Surrogate-model predictions

## diamond cubic Si (space group Fd3̄m), nearest-neighbor Te_Si–Kᵢ pair
ML-estimated hybrid DFT (HSE06) results
binding energy E_b for Te_Si²⁺ + Kᵢ¹⁺ -> (Te_Si–Kᵢ)³⁺ (energy released on pairing): -0.7 eV

## Nb (space group Im3̄m), diffusion of the Al_Nb-V_Nb complex, bcc
surrogate DFT (r2SCAN) results
migration barrier: 1 eV

## beta-Ga₂O₃, nearest-neighbor Li_Ga–Sr_Ga pair
surrogate hybrid DFT (HSE06) results
binding energy E_b for Fermi level in the middle of the gap (energy released on pairing): 0.07 eV

## LaAlO₃ (space group R3̄c), migration of the germanium interstitial, rhombohedral, neutral
estimated DFT (r2SCAN) results
migration barrier: 1.01 eV

## 4H-SiC, nearest-neighbor B_Si–Mg_Si pair
ML-estimated hybrid DFT (HSE06) results
binding energy E_b for neutral pair from neutral constituents (energy released on pairing): 0.89 eV

## tetragonal rutile SnO₂, nearest-neighbor N_O–Cuᵢ pair
ML-estimated hybrid DFT (HSE06) results
remark: shallow levels aren't counted
ε(1+/0) − E_v: 2.06 eV

## alpha-Al₂O₃, nearest-neighbor Coᵢ–Hᵢ pair
ML-estimated hybrid DFT (HSE06) results
binding energy E_b for neutral pair from neutral constituents (energy released on pairing): 3.15 eV

## HfO₂ (space group Pca2₁), nearest-neighbor Cd_Hf–Naᵢ pair
surrogate hybrid DFT (HSE06) results
remark: shallow levels aren't counted
ε(1−/3−) − E_v: 5.9 eV

## wurtzite AlN (space group P6₃mc), nearest-neighbor Nb_Al–Y_Al pair
ML-hybrid DFT (HSE06) results
remark: shallow levels aren't counted
ε(1−/2−) − E_v: 5.52 eV

## cubic GaAs, nearest-neighbor Se_As–V_Ga pair
estimated hybrid DFT (HSE06) results
binding energy E_b for Se_As¹⁺ + V_Ga²⁻ -> (Se_As–V_Ga)¹⁻ (energy released on pairing): 1.17 eV

## cubic Y2O3 (space group Ia-3), Mo on Y's site next to P on Y's site
estimated hybrid DFT (HSE06) results
remark: shallow levels aren't counted
ε(3−/4−) − E_v: 5.63 eV

## rutile GeO₂ (space group P4₂/mnm), nearest-neighbor F_O–Sr_Ge pair
ML-hybrid DFT (HSE06) results
binding energy E_b for F_O¹⁺ + Sr_Ge¹⁻ -> (F_O–Sr_Ge)⁰ (energy released on pairing): 1.36 eV

## CuAu-I ordered InGaAs₂ (space group P4̄m2), nearest-neighbor Ti_Ga–Zn_In pair, alloy with ordered site occupancy
surrogate hybrid DFT (HSE06) results
binding energy E_b for Ti_Ga¹⁺ + Zn_In¹⁻ -> (Ti_Ga–Zn_In)⁰ (energy released on pairing): 0.28 eV

## Si3N4 (space group P63/m), O migration by the vacancy mechanism, β-phase, on N's site, paired with a vacancy of N, charge +4
ML-hybrid DFT (HSE06) results
migration barrier: 3.43 eV

## alpha-quartz SiO2 (space group P3221), interstitial Na next to interstitial O
ML-predicted hybrid DFT (HSE06) results
binding energy E_b for Naᵢ¹⁺ + Oᵢ⁰ -> (Naᵢ–Oᵢ)¹⁺ (energy released on pairing): 0.22 eV

## wurtzite BeO (space group P63mc), Ge on Be's site next to interstitial Cr
ML-hybrid DFT (HSE06) results
remark: shallow levels aren't counted
ε(2+/1+) − E_v: 4.11 eV

## ZrSiO₄ (space group I4₁/amd), diffusion of the Cl_O-V_O complex, zircon-type, +1 charge state
ML-estimated DFT (r2SCAN) results
migration barrier: 4.07 eV

## hexagonal BN, nearest-neighbor N_B–V_B pair
surrogate hybrid DFT (HSE06) results
binding energy E_b for N_B¹⁺ + V_B¹⁻ -> (N_B–V_B)⁰ (energy released on pairing): 2.49 eV

## ZnSe (space group F4̄3m), diffusion of the Cu_Zn-V_Zn complex, zinc-blende, -2 charge state
ML-DFT (r2SCAN) results
migration barrier: 1.35 eV

## Cu₂O (space group Pn3̄m), nearest-neighbor Ge_Cu–W_Cu pair
ML-hybrid DFT (HSE06) results
binding energy E_b for Ge_Cu¹⁺ + W_Cu⁰ -> (Ge_Cu–W_Cu)¹⁺ (energy released on pairing): 0.14 eV

## HfZrO4 (space group Pc), Ca on Zr's site next to Zn on Zr's site, an ordered alloy
ML-hybrid DFT (HSE06) results
remark: shallow levels aren't counted
ε(2−/4−) − E_v: 1.84 eV

## baddeleyite (ZrO₂), nearest-neighbor O_Zr–Kᵢ pair
surrogate hybrid DFT (HSE06) results
binding energy E_b for O_Zr²⁻ + Kᵢ¹⁺ -> (O_Zr–Kᵢ)¹⁻ (energy released on pairing): 1.73 eV

## InGaZnO₄ (space group P2/m), nearest-neighbor Hf_In–La_Zn pair, alloy with ordered site occupancy
ML-hybrid DFT (HSE06) results
binding energy E_b for neutral pair from neutral constituents (energy released on pairing): -0.08 eV

## Sc₂O₃ (space group Ia3̄), migration of the fluorine interstitial, bixbyite, -1 charge state
surrogate hybrid DFT (HSE06) results
migration barrier: 1.54 eV